| formula | functional | unrelaxed work of separation [J/m²] |
|---|---|---|
| monolayer GeSe on TiS2 | ML-r2SCAN+rVV10 | 0.38 |
| monolayer Bi2Te3 on Pd(111) | ML-r2SCAN+rVV10 | 1.86 |
| 1L-WSSe (Se side down) contacted by Ru (10-11) | ML-r2SCAN+rVV10 | 1.33 |
| monolayer MoTe2 on Pb(111) | ML-r2SCAN+rVV10 | 0.43 |
| monolayer SnS on TaS2 | ML-r2SCAN+rVV10 | 0.44 |
| 1L-PtTe2 contacted by VN (100) | ML-r2SCAN+rVV10 | 0.69 |
| 1L-InSe contacted by Os (10-10) | ML-r2SCAN+rVV10 | 3.60 |
| 1L-WSi2N4 contacted by Ag (100) | ML-r2SCAN+rVV10 | 0.43 |
| 1L-ZrS2 contacted by Pd (111) | ML-r2SCAN+rVV10 | 1.60 |
| 1L-antimonene contacted by Ta (111) | ML-r2SCAN+rVV10 | 5.26 |
| 1L-SnSe contacted by Mg (0001) | ML-r2SCAN+rVV10 | 0.66 |
| monolayer SnO on Y(0001) | ML-r2SCAN+rVV10 | 1.35 |